Every entry in this file is a machine-learned estimate of what the listed functional would return, not a calculated or measured result. Some random noise has been added.

Surrogate hybrid DFT (HSE06) predicts the pairing energy (neutral pair from neutral constituents, positive means attraction) for an indium-for-zinc substitution paired with interstitial aluminum (In_{Zn}–Al_{i}) in zinc blende ZnSe (#216) to be 0.6 eV.
The table lists the surrogate hybrid DFT (HSE06) binding energy (positive if they attract) (between neutral defects) for Mg_Ga–Si_O in indium gallium zinc oxide (InGaZnO4) (P2/m, ordered alloy) as 2.6 eV.
With the surrogate hybrid DFT (HSE06) functional, the E_bind (neutral pair from neutral constituents, positive = bound) for the Be-Mg pair (Be_W–Mg_W) in 2H-tungsten disulphide (P6_3/mmc) works out to 0.5 eV.
Question: For a vacancy of S next to Zr on Mo's site in 2H-MoS2 (P63/mmc), what is the binding energy E_b (neutral defects, positive = bound) in surrogate hybrid DFT (HSE06)? Answer: about 1.2 eV.
In the case of interstitial Al next to interstitial Nb in Si2N2O (Cmc21), the binding energy (isolated defects minus complex) for neutral pair from neutral constituents from surrogate hybrid DFT (HSE06) is about 2.0 eV.
As for H on N's site next to interstitial Zn in BN (F-43m), the pairing energy for neutral pair from neutral constituents (positive if bound) with surrogate hybrid DFT (HSE06) comes out at 5.2 eV.
Our surrogate hybrid DFT (HSE06) estimate of the binding energy (positive if they attract) (between neutral defects) for gold replacing gallium next to carbon in an interstitial position in zinc-blende GaSb (No. 216) is about 0.8 eV.
